Machine-learning estimates, not calculations

1. 3C-SiC, vacancy-mediated Bi diffusion on the Si sublattice, q=-2: estimated HSE06 hybrid DFT migration barrier 3.81 eV